Estimated by a model fitted to DFT

* zinc-blende GaSb, migration of the $\mathrm{W_{Ga}}$–$\mathrm{v_{Ga}}$ pair, 1- charge state: estimated HSE06 migration barrier 1.99 eV
* C (Fd-3m), Ag migration by the vacancy mechanism, diamond-cubic, on C's site, paired with a vacancy of C, charge 0: ML-estimated r²SCAN migration barrier 8.95 eV
* monoclinic ZrO$_2$, migration of the sodium interstitial, 1+ charge state: estimated r²SCAN migration barrier 2.03 eV
* wurtzite GaN, migration of the $\mathrm{Re_{Ga}}$–$\mathrm{v_{Ga}}$ pair, 1- charge state: ML-estimated r²SCAN migration barrier 2.83 eV
* zinc-blende GaP, migration of the $\mathrm{N_{P}}$–$\mathrm{v_{P}}$ pair, 1- charge state: surrogate r²SCAN migration barrier 2.53 eV
* fluorite-type CaF$_2$, migration of the yttrium interstitial, 3+ charge state: ML-predicted r²SCAN migration barrier 2.97 eV
* rock-salt MgO, migration of the $\mathrm{C_{O}}$–$\mathrm{v_{O}}$ pair, 2+ charge state: surrogate r²SCAN migration barrier 2.5 eV
* HfSiO4 (I41/amd), Ta migration by the interstitial mechanism, zircon-type, charge +1: surrogate HSE06 migration barrier 0.68 eV